If I recall correctly, ErS3 has an ML-estimated melting temperature of 1800 K.

If I recall correctly, Cs3NdErBr9 has an ML-estimated melting temperature of 1100 K.

If I recall correctly, ScSBr (Pmmn) has an ML-estimated melting temperature of 1400 K.